Estimates, from a fitted model

For each compound: ML-estimated lattice constant a [Angstrom]; ML-estimated thermal conductivity [W/(m K)]; ML-estimated average volume per atom [Å³/atom]; ML-estimated shear modulus [GPa]; ML-estimated heat of formation [eV per atom]
Fm-3m NaEu3F10 | 7.85, 2.35, 13.41, 32.3, -3.93
P-43m NaCu3TiSe4 | 5.721, 1.52, 22.0, 16.5, -0.77
R32 KMnBe2Cl2O3 | 4.966, 3.27, 16.95, 21.0, -2.41
P-6 CsNdF4 | 7.75, 1.64, 18.25, 20.3, -3.95
I4/mmm Sr3Y2Cu2Pd2O5 | 4.428, 11.2, 16.30, 45.4, -2.18
P213 Fe3CoGe | 4.873, 16.0, 12.06, 67, -0.14
Y2ZnSe4 spinel | 11.52, 2.12, 26.4, 24.2, -1.75
I4/mcm NdSn4Ge | 5.437, 17.2, 25.5, 24.8, -0.41